1. InGa2CrO6(100) (space group P-1): ML-DFT (r2SCAN) ionization energy 5.87 eV
2. Mg4USe3O16(100) (space group Pna21): ML-DFT (r2SCAN) ionization energy 7.84 eV
3. Ca3BBiN2(010) (space group P212121): ML-r2SCAN+rVV10 ionization energy 3.22 eV
4. Li6SbH2Br(221) (space group Fm-3m): ML-r2SCAN+rVV10 ionization energy 3.79 eV
5. ordered BeSe0.5S0.5(001) (space group I-42d): ML-r2SCAN+rVV10 ionization energy 6.36 eV
6. Pb4CdF10(10-17) (space group R-3m): ML-DFT (r2SCAN) ionization energy 7.00 eV
7. Lu3Zr6TaNb2O23(210) (space group P1): ML-DFT (r2SCAN) ionization energy 3.61 eV
8. PbTiO4(010) (space group P2/c): ML-DFT (r2SCAN) ionization energy 7.30 eV
9. ordered CaTe0.8Se0.2(010) (space group Cmmm): ML-r2SCAN+rVV10 ionization energy 4.79 eV
10. trimagnesium diarsenate(11-23) (space group R-3m): ML-r2SCAN+rVV10 ionization energy 7.46 eV
11. MgAl2GeP4(101) (space group I-4): ML-r2SCAN+rVV10 ionization energy 5.33 eV
12. ThGe2O6(10-1) (space group C2/m): ML-DFT (r2SCAN) ionization energy 7.07 eV
13. POCl(001) (space group Pmmn): ML-DFT (r2SCAN) ionization energy 6.64 eV
14. Na4TlInF10(011) (space group P-1): ML-DFT (r2SCAN) ionization energy 8.08 eV
15. Sc3C2Cl(01-11) (space group P-3m1): ML-r2SCAN+rVV10 ionization energy 3.69 eV
16. Cs6InGaSb4(101) (space group P-1): ML-DFT (r2SCAN) ionization energy 2.49 eV
17. RbRhS2 (space group R-3m), (10-14) surface: ML-r2SCAN+rVV10 ionization energy 3.69 eV
18. copper aluminum selenide(213) (space group I-42d): ML-DFT (r2SCAN) ionization energy 5.34 eV
19. ordered Ge0.5Si3.5As3(31-1) (space group C2/m): ML-DFT (r2SCAN) ionization energy 5.38 eV
20. Na3(OH)Te(11-20) (space group R3m): ML-r2SCAN+rVV10 ionization energy 3.40 eV
21. Bi2ZnF12(70-71) (space group R-3): ML-r2SCAN+rVV10 ionization energy 10.24 eV
22. calcium tantalum oxynitride(211) (space group I4/mcm): ML-r2SCAN+U ionization energy 5.40 eV
23. Li3BiS3 (space group R-3), (0001) surface: ML-DFT (r2SCAN) ionization energy 4.85 eV
24. Li4MoO5(110) (space group I4): ML-DFT (r2SCAN) ionization energy 5.97 eV
25. K2AgAs(113) (space group Cmcm): ML-r2SCAN+rVV10 ionization energy 2.63 eV
26. Ge(OH)4(100) (space group Fdd2): ML-r2SCAN+U+rVV10 ionization energy 7.85 eV
27. dialuminium titanium pentaoxide(10-1) (space group C2/c): ML-DFT (r2SCAN) ionization energy 7.46 eV
28. CsAgHfTe3(131) (space group Cmcm): ML-r2SCAN+rVV10 ionization energy 4.32 eV
29. NaLi2PSe4(102) (space group I-42m): ML-DFT (r2SCAN) ionization energy 5.34 eV
30. Cu2CoO4(210) (space group Fd-3m): ML-r2SCAN+U ionization energy 6.01 eV
31. Tl2Ag2SnS4(021) (space group Ibam): ML-DFT (r2SCAN) ionization energy 5.12 eV
32. germanium(IV) oxide(10-2) (space group P21/c): ML-r2SCAN+rVV10 ionization energy 8.37 eV